* glassy Te0.72As0.17B0.11: ML-r²SCAN+rVV10 (remark: a learned potential made the glass) Young's modulus (Y) 19.9 GPa
* FeSbSe (P2/m): ML-DFT-r2SCAN bulk elastic modulus 91 GPa
* β-Al0.75In0.5Ga0.75O3/β-(Al0.375Ga0.625)2O3 heterostructure grown on β-Ga2O3(001): an ML model of a dielectric-dependent hybrid + SOC (remark: this method failed a lab check) valence band offset of β-Al0.75In0.5Ga0.75O3 with respect to β-Al0.75Ga1.25O3 0.17 eV
* SnBa4S5 (R3m): ML-r²SCAN+rVV10 hole mass 1.22 mₑ